Surrogate-model predictions for materials that may not exist

When a film of a-Be0.7Zr0.3O1.3 on 4H-SiC is calculated with ML-r²SCAN with hybrid band edges (remark: a learned potential made the glass; this method failed a lab check), the electron barrier is 1.09 eV.
We ran ML-r2SCAN meta-GGA on monoclinic Zn(ClO4)2 in P2_1/c and found that its bulk modulus is 31.6 GPa.
We ran ML-r²SCAN, quasi-harmonic to first order on Ce2YNb3B20 in P6/mmm and found that its mean linear thermal expansion at 300 K by r2SCAN is 5.6 10⁻⁶/K.
We ran ML-r2SCAN meta-GGA on Mg5PdSn in P4/mmm and found that its plasma energy in r2SCAN is 5.34 eV.
We ran ML-HSE06 hybrid DFT on triclinic C10H12O14Cr2 in P-1 and found that its estimated band gap is 3.60 eV.
When the (0001) surface plane of hexagonal Sc2BiTe in P6_3/mmc is calculated with ML-r²SCAN+rVV10, the work function is 4.39 eV.
We ran ML-r²SCAN with HSE06 band edges on a Sr-on-Sc antisite in cubic strontium scandate (SrSc2O4) in Fd-3m (growth conditions most conducive to defect formation) (remark: further charges may be stable) and found that its formation energy with Fermi level in mid gap is 0.25 eV.
We ran ML-HSE06 with spin–orbit coupling on the In0.6875Al0.3125As0.3125P0.6875/In0.9375Al0.0625P0.6875Sb0.3125 interface on a (001) In0.375Ga0.625As substrate (remark: this method failed a lab check) and found that its hole barrier from the first layer into the second is -0.76 eV.
When a dilute Cu solute in Nb in Im-3m is calculated with ML-r2SCAN meta-GGA, the heat of solution from its element is 0.46 eV.
When the (131) surface of Sb8Se9O3 in P-1 (from the bulk band edges) is calculated with ML-r²SCAN+rVV10, the ionization potential is 5.44 eV.
We ran ML-r2SCAN meta-GGA on the (001) surface of RuAuPdPt in P4mm and found that its work function is 5.13 eV.
We ran ML-r2SCAN meta-GGA on the (113) surface plane of tetragonal Fe35Te5Pd8Rh32 in P4/mmm and found that its surface energy is 1.74 J/m2.
When the (100) surface of LaNiRu4 in Cmcm is calculated with ML-r2SCAN meta-GGA, the work function is 3.80 eV.
When monoclinic Tl2Co9CO24 in C2/m is calculated with ML-r²SCAN+U, the estimated band gap is 0.42 eV.
We ran ML-r²SCAN+rVV10 with HSE06 band edges on rhombohedral Bi2Te2Se(0001) with a hexagonal Nb4AlC3(0001) overlayer (remark: this method failed a lab check) and found that its electron barrier is -0.79 eV.
When the (0001) surface plane of rhombohedral TbZr2Co9 in R-3m is calculated with an ML model of the study of adsorption in HSE06 (starting from r²SCAN's structures), the adsorption energy of CO by HSE06 is -2.39 eV.
When trigonal NaCaInBr6 in P-31c is calculated with ML-r²SCAN+rVV10, the hole mass is 4.3 m_e.
When the GaP0.5As0.5/AlP0.4375As0.5625 interface on a (001) Si0.25Ge0.75 substrate is calculated with ML-HSE06 with spin–orbit coupling (remark: this method failed a lab check), the hole barrier from the first layer into the second is 0.57 eV.
When the (110) surface plane of cubic Nb3Ga in Pm-3n is calculated with ML-r2SCAN meta-GGA, the surface energy is 2.22 J/m2.
We ran ML-r2SCAN meta-GGA on Mn at infinite dilution in hexagonal magnesium metal (Mg) in P6/mmm and found that its heat of solution from its element is 0.39 eV.
We ran an ML model of a dielectric-dependent hybrid with spin–orbit coupling on the KTaO3/CaTiO3 interface on a (001) LaScO3 substrate (remark: this method failed a lab check) and found that its hole barrier from the first layer into the second is -0.16 eV.
We ran ML-r²SCAN+rVV10 on a neutral vacant S site in orthorhombic Ba2CuInS4 in C222 (sulfur-rich environment) and found that its formation energy is 2.55 eV.
When WCoP metallic glass (atomic ratio W:Co:P = 54:32:14) is calculated with ML-r2SCAN meta-GGA (remark: a learned potential made the glass; the modulus is about 15% above a fully relaxed glass's), the Young's modulus is 213 GPa.
We ran ML-r²SCAN with HSE06's shift on amorphous Sb21Si16Se55S8 (remark: a learned potential made the glass; this method failed a lab check) and found that its estimated Tauc gap is 1.82 eV.